amorphous Al58Si30La12 oxynitride with 40% N; ML-DFT (r2SCAN) (remark: a learned potential made the glass); E_form: -2.35 eV/atom